Surrogate-model predictions

Q: What does ML-r²SCAN+rVV10 give for YbHg(110) (Pm-3m) grown on zinc tungstate (010) (P2/c) (remark: this method failed a lab check: work of separation)?
A: The work of separation (WoS) is 1.72 J/m².